Surrogate-model predictions

[ML-estimated hybrid DFT (HSE06)] zinc-blende ZnTe, (Ta_{Zn}–Ti_{Zn}) defect complex: Eb (> 0 is attractive) for Fermi level at the conduction band minimum = 0.1 eV